# Estimates from a network trained on simulations for materials that may not exist (not simulated directly)

EuLiOSe in P4/nmm was studied in ML-r²SCAN, where its modulus of elasticity in shear equals 31.6 GPa.

Hf<sub>3</sub>Ni<sub>3</sub>Sb<sub>4</sub> in I-43d was studied in ML-GGA-PBEsol, where its modulus of elasticity in shear equals 70 GPa.

Y2Zn2SiSe6S in P21/c was studied in ML-r2SCAN+rVV10, where its modulus of elasticity in shear equals 27.3 GPa.

Within ML-GGA-PBEsol, Sr3Hf3Mg6Ti2V14Ir6 in P4/mmm is found to have a modulus of elasticity in shear of 38.8 GPa.

Within ML-r²SCAN, Th<sub>2</sub>Ta<sub>2</sub>O<sub>9</sub> in P-3m1 is found to have a modulus of elasticity in shear of 80 GPa.

Within ML-r2SCAN+U, SrFe6Si8NiO24 in Cmm2 is found to have a modulus of elasticity in shear of 45.7 GPa.

Mg<sub>18</sub>PtS<sub>15</sub>N<sub>3</sub> in Imm2 was studied in ML-r²SCAN, where its modulus of elasticity in shear equals 32.7 GPa.

Within ML-r²SCAN, LiAgRe2O8 in I-4 is found to have a modulus of elasticity in shear of 13.3 GPa.

Y<sub>5</sub>BiTe<sub>4</sub> in I4/m was studied in ML-r2SCAN+rVV10, where its modulus of elasticity in shear equals 30.6 GPa.

RbLaMgCl<sub>6</sub> in P-31c was studied in ML-r2SCAN+rVV10, where its modulus of elasticity in shear equals 7.2 GPa.

Within ML-r2SCAN+U, Pb<sub>5</sub>Ti<sub>5</sub>O<sub>14</sub> in P1 is found to have a modulus of elasticity in shear of 37.9 GPa.

GaBa<sub>30</sub>NiO<sub>32</sub> in P4/mmm was studied in ML-r2SCAN+U, where its modulus of elasticity in shear equals 35.8 GPa.